Learned estimates of DFT results (not simulated directly).

With ML-r²SCAN+rVV10, we obtain for two-layer SrMgP2Se6 (remark: this method failed a lab check) a work of adhesion (W_ad) of 0.24 J/m2.
Calculations on Ni vacancy (V(Ni)) diffusion in neodymium niobium nickel oxide (NdNb3Ni2O11) (space group No. 64) (ion charge: 2, path: the easiest) with ML-r²SCAN+U on a learned potential's paths yield a barrier height for migration of 2.3 eV.
Calculations on PbNb8O21 (space group P2/c) with ML-DFT-r2SCAN yield a formation enthalpy of -2.8 eV atom⁻¹.
With ML-DFT-r2SCAN, we obtain for the Ga-Ni-Ag-Sn compound Ga14NiAg24Sn6 (space group No. 204) a plasma frequency of 4.0 eV.
With ML-r²SCAN+rVV10, we obtain for the silver–arsenic anti-site defect pair in strontium silver arsenide (SrAgAs) (space group No. 194) (charge: 0) a formation energy of a pair of neighbouring anti-site defects of 2.5 eV.
Calculations on the La-Cd-In-Ag compound La3CdInAg (space group No. 8) with ML-DFT-r2SCAN yield a predicted band gap of 0.0 eV.
With ML-r²SCAN+rVV10, we obtain for barium calcium antimonide (Ba8CaSb6) (space group No. 148) (at 300 K) a lattice thermal conductivity κ_pure of isotopically pure material of 0.8 W/m·K.
Calculations on Ca6Lu3InSe2O10 (space group No. 2) with ML-DFT-r2SCAN yield a hole effective mass m_p* of 1.4 m_0.